Machine-learning estimates, not calculations

[surrogate HSE06] 4H-SiC (P63mc), N on Si's site next to Sn on C's site: complex binding energy (positive means attraction) for neutral defects = 1.86 eV
[ML-HSE06] baddeleyite-type hafnia, Mg_Hf–O_i complex (remark: shallow levels aren't counted): (0/1+) defect level above the top of the valence band = 0.83 eV
[ML-estimated HSE06] diamond cubic silicon, O_i–O_i complex: complex binding energy (positive means attraction) for O_i^× + O_i^× -> (O_i–O_i)^× = 0.64 eV
[ML-estimated HSE06] monoclinic zirconium dioxide (P21/c), Ba_Zr–Mn_Zr complex: complex binding energy (positive means attraction) for Ba_Zr^• + Mn_Zr^• -> (Ba_Zr–Mn_Zr)^•• = 0.6 eV
[estimated HSE06] hexagonal gallium nitride, Mn_Ga–Mn_Ga complex (remark: shallow levels aren't counted): (1−/0) defect level above the top of the valence band = 1.69 eV
[surrogate r²SCAN] θ-aluminum oxide, interstitial Fe (Fe_i) diffusion, neutral charge state: migration barrier = 0.17 eV
[ML-predicted HSE06] wurtzite aluminum nitride, C_N–Fe_Al complex (remark: shallow levels aren't counted): (2−/1−) defect level below the bottom of the conduction band = 1.14 eV
[ML-predicted HSE06] β-silicon nitride, Hf_Si–Sc_Si complex: complex binding energy (positive means attraction) for Hf_Si′′ + Sc_Si′ -> (Hf_Si–Sc_Si)′′′ = -0.67 eV
[surrogate HSE06] cubic indium phosphide (F-43m), Be_In–Ni_i complex (remark: shallow levels aren't counted): (0/1+) defect level below the bottom of the conduction band = 0.7 eV
[ML-predicted HSE06] hexagonal boron nitride, Mg_B–V_B complex: complex binding energy (positive means attraction) for Fermi energy at the conduction band edge = -0.47 eV
[ML-predicted HSE06] sinoite (disilicon dinitride oxide), Cl_N–V_N complex (remark: shallow levels aren't counted): (1+/3+) defect level above the top of the valence band = 1.37 eV
[ML-predicted HSE06] cubic diamond (carbon), Mg_C–Ni_i complex: complex binding energy (positive means attraction) for Mg_C′ + Ni_i^• -> (Mg_C–Ni_i)^× = 4.17 eV